Machine-learning estimates, not calculations

tetragonal ZrO2, W interstitial in charge state +4 by ML-estimated r2SCAN -> migration enthalpy 2.59 eV
3C-SiC, Ta(i)^0 by estimated r2SCAN -> migration energy 1.64 eV
TiO2 (I41/amd), interstitial F atom, q = -1, anatase by ML-estimated HSE06 -> migration barrier 0.57 eV
AlAs (F-43m), chlorine hopping via vacancies, zinc-blende, on As's site, paired with a vacancy of As, charge -1 by ML-estimated HSE06 -> migration energy 2.73 eV